These calculated values have been blurred a little, so none is exact

{"formula": "wurtzite GaN", "sg": "P63mc", "case": "As on N's site next to Be on Ga's site", "xc": "approximate HSE06", "remark": "As_N–Be_Ga can rearrange into a lower defect", "(2+/+) thermodynamic transition level above the valence band edge [eV]": 0.31}